# Learned estimates of DFT results for materials that may not exist (not first-principles results)

Formula  Symmetry  Case  Method  Result
VZrThP3Se2O18  P-1  -  ML-r2SCAN0  formation energy -2.46 eV/atom
GaSc3O6  Ia-3  neutral V_O center, oxygen-rich environment  ML-DFT (r2SCAN)  formation energy 5.60 eV